Estimated by a model fitted to DFT

P41212 Ti5Si4(100) on Fddd BaAu2P4(011) was studied in surrogate r²SCAN+rVV10 (remark: this method failed a lab check: work of separation), where its ideal work of separation equals 2.5 J/m^2.
a body-centered tetragonal In(101)/cubic HoTl(100) stack was studied in surrogate r²SCAN+rVV10, where its ideal work of separation equals 2.09 J/m^2.
a tetragonal Hf5Te4(110)/cubic LiZn(100) stack was studied in surrogate r²SCAN+rVV10, where its ideal work of separation equals 0.97 J/m^2.
Within surrogate r²SCAN+rVV10, P63/mmc V2AlC(0001) on P-6m2 NbN(10-11) is found to have an ideal work of separation of 4.16 J/m^2.
Pm-3m Ni3Si(100) on P-3m1 NiTe2(0001) was studied in surrogate r²SCAN+rVV10, where its ideal work of separation equals 2.6 J/m^2.
Within surrogate r²SCAN+rVV10, a cubic V3Si(110)/cubic Pd16S7(110) stack is found to have an ideal work of separation of 4.64 J/m^2.
Within surrogate r²SCAN+rVV10, a cubic SrTl(110)/tetragonal AlInP2(100) [zincblende (110)] stack (remark: this method failed a lab check: work of separation) is found to have an ideal work of separation of 1.55 J/m^2.
Within surrogate r²SCAN+rVV10, a cubic LaPd3(100)/orthorhombic Ru2Si(001) stack is found to have an ideal work of separation of 3.37 J/m^2.
C2/m Ni3Sn4(001) on Fdd2 Sr3P4(100) was studied in surrogate r²SCAN+rVV10 (remark: this method failed a lab check: work of separation), where its ideal work of separation equals 1.29 J/m^2.
Pm-3m AuZn(110) on Pnma Ni2Si(100) was studied in surrogate r²SCAN+rVV10, where its ideal work of separation equals 3.01 J/m^2.
a trigonal Ta2C(01-11)/trigonal MgO2H2(0001) stack was studied in surrogate r²SCAN+rVV10 (remark: this method failed a lab check: work of separation), where its ideal work of separation equals 0.79 J/m^2.
Within surrogate r²SCAN+rVV10, a tetragonal W5Si3(101)/cubic TaIr3(111) stack is found to have an ideal work of separation of 5.2 J/m^2.
Within surrogate r²SCAN+rVV10, P-1 Te3SeO8(001) on R-3m RbDyS2(10-11) is found to have an ideal work of separation of 0.4 J/m^2.
a bcc W(100)/cubic ThN(100) stack was studied in surrogate r²SCAN+rVV10, where its ideal work of separation equals 3.11 J/m^2.
a trigonal SiO2(10-10)/α-GaGeTe(0001) stack was studied in surrogate r²SCAN+rVV10, where its ideal work of separation equals 0.38 J/m^2.
P6/mmm NdGa2(0001) on I4/mcm CuAl2(110) was studied in surrogate r²SCAN+rVV10, where its ideal work of separation equals 2.56 J/m^2.